Learned estimates of DFT results for possibly hypothetical materials.

Calculations on a platinum(001) coating on diamond-structured carbon(001) with ML-r2SCAN+rVV10 with HSE06 band edges yield an n-type barrier height of 4.50 eV.